Machine-learning estimates, not calculations

When a pair made of a potassium dopant on a carbon site and an interstitial iron atom ($\mathrm{K_{C}}$–$\mathrm{Fe_{i}}$) in beta-SiC is calculated with estimated HSE, the binding energy E$_b$ for n-type limit, E$_F$ = E$_c$ (energy cost of separating the pair) is 1.45 eV.